Estimated by a model fitted to DFT

* TiO (001)/LiPd (0001): ML-estimated r2SCAN+rVV10 ideal work of separation 2.6 J/m2
* I4/mmm NbGa3(001) on Cmcm TaB(010): ML-estimated r2SCAN+rVV10 ideal work of separation 4.4 J/m2
* V5Si3 (100)/hexagonal YSi2 (11-20): ML-estimated r2SCAN+rVV10 ideal work of separation 3.3 J/m2
* P4/nmm HfSiS(001) on P6222 NbSi2(10-11): ML-estimated r2SCAN+rVV10 ideal work of separation 1.1 J/m2